# Neural-network predictions

SrAg2CuGa in I-4m2 | ML-DFT-r2SCAN | plasma frequency: 5.69 eV
monoclinic Pt4Y3La2 in P21/c, no. 14 | ML-DFT-r2SCAN | plasma frequency: 2.00 eV
cubic Ta4La9Si3N7 in Im-3m, no. 229 | ML-DFT-r2SCAN | plasma frequency: 2.53 eV
orthorhombic PdMnAs in Pnma, no. 62 | ML-DFT-r2SCAN | plasma frequency: 3.09 eV
monoclinic Ga2ZnRh4Ca in Pm, no. 6 | ML-DFT-r2SCAN | plasma frequency: 3.93 eV
tetragonal NiSr8 in P-4, no. 81 | ML-DFT-r2SCAN | plasma frequency: 1.90 eV
monoclinic Ag2Cu3Pd2 in C2/m, no. 12 | ML-DFT-r2SCAN | plasma frequency: 6.32 eV
CrRhPt2 in I-4m2 | ML-r²SCAN, from the Fermi surface | mean plasma frequency: 4.74 eV
Nb2CoGa3 in P63/mmc | ML-DFT-r2SCAN | plasma frequency: 2.23 eV
monoclinic CrVSi4 in P2, no. 3 | ML-DFT-r2SCAN | plasma frequency: 1.76 eV
YCoGe2 in Cmcm | ML-DFT-r2SCAN | plasma frequency: 4.49 eV
tetragonal Fe5W8Ti2 in P42/mnm, no. 136 | ML-DFT-r2SCAN | plasma frequency: 2.33 eV
Sc4ZnS2 in Cmcm | ML-DFT-r2SCAN | plasma frequency: 2.49 eV
tetragonal Mo8Si15P in P4mm, no. 99 | ML-DFT-r2SCAN | plasma frequency: 2.55 eV
tetragonal Be2FeMo2 in P4/mbm, no. 127 | ML-DFT-r2SCAN | plasma frequency: 2.67 eV
Sc5Fe2Bi in P4/mmm | ML-DFT-r2SCAN | plasma frequency: 2.44 eV